Surrogate-model predictions for real and hypothetical materials (not first-principles results).

ML-r²SCAN run on TmPSe (P2_13), temperature: 300 finished: Tr(κL)/3 of the isotopically pure material at room temperature (BTE, r2SCAN functional) = 4.2 W/(m K)
ML-r2SCAN+rVV10 run on Mg2AlTe3 (C2/m), T = 300 K finished: isotopically pure lattice thermal conductivity = 2.22 W/(m K)